Estimates for ideal, clean interfaces

| Formula | Functional | Remark | Interfacial work of separation [J m-2] |
|---|---|---|---|
| Pnma PdSi(101)/C2/m As2Te3(100) interface | ML-predicted r2SCAN+rVV10 | this method failed a lab check: work of separation | 0.65 |
| I4/mmm ZrH2(101)/C2/c SrAl4O7(110) interface | ML-predicted r2SCAN+rVV10 | this method failed a lab check: work of separation | 1.48 |
| P4/mmm NbIr(101) on P-4m2 AlGaAs2(112) [zincblende (110)] | ML-predicted r2SCAN+rVV10 | this method failed a lab check: work of separation | 2.38 |
| Pm-3m CoGa(110) on Pm-3m BaSnO3(110) | ML-predicted r2SCAN+rVV10 | this method failed a lab check: work of separation | 1.61 |
| C(0001) (graphite structure)–Ru(0001) interface | ML-predicted r2SCAN+rVV10 | this method failed its lab check | 0.78 |
| Fm-3m InTe(110)/Pm-3m Ba3SnO(110) interface | ML-predicted r2SCAN+rVV10 | - | 1.2 |
| Pm-3m YbPd(111)/P63/mmc Na3Sb(0001) interface | ML-predicted r2SCAN+rVV10 | this method failed a lab check: work of separation | 1.4 |
| Pm-3m ScPd3(111)/Fm-3m Co2FeGa(100) interface | ML-predicted r2SCAN+rVV10 | - | 3.47 |